Machine-learning estimates, not calculations

ML-estimated r²SCAN+rVV10 run on ZnSnP2(110) covered by CuInS2(110) finished: work of separation (WoS) = 1.6 J/m²
ML-estimated r²SCAN+rVV10 run on Pb2OClF(001) covered by AlB2-type YSi2(10-11) (remark: this method failed a lab check: work of separation) finished: work of separation (WoS) = 1 J/m²
ML-estimated r²SCAN+rVV10 run on GaP(110) covered by Rb2Se(111) finished: work of separation (WoS) = 0.3 J/m²
ML-estimated r²SCAN+rVV10 run on Ca(111) covered by ScTe(10-13) finished: work of separation (WoS) = 1.2 J/m²
ML-estimated r²SCAN+rVV10 run on CuInO2(01-12) covered by NdTe(100) (remark: this method failed a lab check: work of separation) finished: work of separation (WoS) = 1.5 J/m²
ML-estimated r²SCAN+rVV10 run on FeAl3Si2(110) covered by NbAs2(001) finished: work of separation (WoS) = 2.9 J/m²
ML-estimated r²SCAN+rVV10 run on Tb(0001) covered by Zr(0001) finished: work of separation (WoS) = 2.7 J/m²
ML-estimated r²SCAN+rVV10 run on RbLaO2(0001) covered by LuNbO4(22-1) finished: work of separation (WoS) = 0.3 J/m²